Machine-learning estimates, not calculations

A complex of S in place of one C atom and S substituting for C in 4H-SiC was studied in estimated HSE06 (remark: shallow levels aren't counted), where its location of ε(+1/0) above the valence band edge equals 2.82 eV.

An interstitial Mn atom paired with the Ge_O substitutional defect at nearest-neighbour distance in rutile GeO2 was studied in surrogate HSE06 (remark: shallow levels aren't counted), where its position of the +1/0 level above the VBM equals 2.59 eV.

The B_Zn-Cr_i complex in zincite (ZnO) was studied in ML-predicted HSE06 (remark: shallow levels aren't counted), where its +4/+3 ionization level above the VBM equals 0.23 eV.

The B_Hf substitutional defect paired with Mn at an interstitial site at nearest-neighbour distance in baddeleyite-type HfO2 was studied in ML-predicted HSE06 (remark: shallow levels aren't counted), where its energy of the +2/+1 transition above the valence band top equals 2.48 eV.

The C_i defect paired with In occupying one Al site at nearest-neighbour distance in wurtzite AlN was studied in ML-HSE06 (remark: shallow levels aren't counted), where its location of ε(+2/+1) above the valence band edge equals 1.7 eV.

Within estimated HSE06, a vacancy of Al next to interstitial O in corundum (Al2O3) (remark: shallow levels aren't counted) is found to have a transition level above valence band (-3/-5) of 5.18 eV.

An interstitial O atom with an interstitial Be atom as its nearest neighbour in monoclinic ZrO2 in P21/c was studied in ML-HSE06 (remark: shallow levels aren't counted), where its thermodynamic charge transition level (+3/+2) from the valence band equals 0.47 eV.

Within surrogate HSE06, F on the N sublattice adjacent to one S atom in place of a host N atom in wurtzite GaN (remark: shallow levels aren't counted) is found to have a thermodynamic charge transition level (+3/+1) from the valence band of 1.94 eV.

A nearest-neighbor pair of a Ti_Ga substitution and scandium on the gallium site in β-Ga2O3 was studied in surrogate HSE06 (remark: shallow levels aren't counted), where its (+1/0) level measured from the valence band maximum equals 3.58 eV.

Within ML-predicted HSE06, the nearest-neighbour configuration of Ga substituting for Si and the Sn-on-Si substitution in α-quartz SiO2 in P3221 (remark: shallow levels aren't counted) is found to have a -1/-2 ionization level above the VBM of 7.29 eV.

La on the Ce sublattice and Ta on the Ce sublattice side by side in fluorite CeO2 was studied in ML-estimated HSE06 (remark: shallow levels aren't counted), where its ε(+2/+1) − E_V equals 0.45 eV.

Substitutional W on the Hf site paired with the V_O defect at nearest-neighbour distance in Hf0.5Zr0.5O2 in hafnia's polar orthorhombic form, with Hf and Zr in alternate (001) planes was studied in ML-HSE06 (remark: shallow levels aren't counted), where its +1/0 charge-state transition energy above the VBM equals 3.78 eV.

Within surrogate HSE06, a Fe interstitial defect neighboring a vanadium interstitial defect in zincblende GaAs (remark: shallow levels aren't counted) is found to have a trap level Et − Ev (3+/2+) of 0.06 eV.